Predictions of a model fitted to DFT for possibly hypothetical materials (not first-principles results):

melt-quenched amorphous Fe0.58Co0.25P0.17 by ML-r2SCAN (remark: a learned potential made the glass) → energy of formation -0.10 eV/atom
glassy Si-N-B-H (29 at.% N, 27 at.% B and 12 at.% H, balance Si, ρ = 2.310 g/cm³) by ML-r2SCAN+rVV10 (remark: a learned potential made the glass) → energy of formation -0.42 eV/atom
glassy Sn0.12Ge0.14As0.2Te0.54 by ML-r2SCAN+rVV10 (remark: a learned potential made the glass) → energy of formation 0.03 eV/atom
amorphous Sb37Ga9Bi54 by ML-r2SCAN+rVV10 (remark: a learned potential made the glass) → energy of formation 0.06 eV/atom